| compound | space group | system | theory | remark | result |
|---|---|---|---|---|---|
| La8P2RuRh3O3(210) slab | I4/mmm | - | ML-r²SCAN | - | electron work function 2.55 eV |
| Ge–Si1−xGex (x = 0.46875) heterointerface, strained to Si0.78125Ge0.21875 (001) | - | - | ML-HSE06 with spin–orbit coupling | this method failed a lab check | VBM of Ge relative to Si0.53125Ge0.46875 0.57 eV |
| In0.3125Al0.3125Ga0.375P–InxAl1−xP (x = 0.6875) heterointerface, strained to GaAs (001) | - | - | ML-HSE06 with spin–orbit coupling | this method failed a lab check | VBM of In0.3125Al0.3125Ga0.375P relative to In0.6875Al0.3125P -0.03 eV |
| monolayer GaSe on RuO2(110) | - | - | ML-r2SCAN+rVV10 | - | unrelaxed separation energy per unit area 0.35 J m⁻² |
| Cu3Al | Fm-3m | (110) surface | ML-r²SCAN | - | DFT-r2SCAN adsorption energy of atomic hydrogen -0.24 eV |
| non-crystalline Se0.38Ge0.31Te0.2S0.11 | - | - | ML-r2SCAN+rVV10 | a learned potential made the glass | ΔE_form -0.13 eV/atom |
| Hg0.4375Cd0.5625S0.8125Te0.1875/In0.4375Al0.1875Ga0.375As on InP(001) | - | - | ML-HSE06 with spin–orbit coupling | this method failed a lab check | CBM of In0.4375Al0.1875Ga0.375As relative to Hg0.4375Cd0.5625S0.8125Te0.1875 0.54 eV |
| NaAsRu2O6 | Cm | - | ML-r²SCAN | - | E_form -1.26 eV/atom |
| AlAs1−xSbx (x = 0.875)–AlxGa1−xSb (x = 0.75) heterointerface, strained to InAs (001) | - | - | ML-HSE06 with spin–orbit coupling | this method failed a lab check | CBM of Al0.75Ga0.25Sb relative to AlAs0.125Sb0.875 0.04 eV |
| Hf2CsN3 | P-3m1 | temperature: 300 K | ML-r²SCAN | - | k_L (no isotope scattering) 10.2 W/m-K |
| W4Co5Zn4Al2Zr | P321 | - | ML-r²SCAN | - | estimated bandgap energy 0.00 eV |
| GaY2Ca2P2 | P4/mmm | - | ML-r2SCAN+rVV10 | - | plasma frequency 2.84 eV |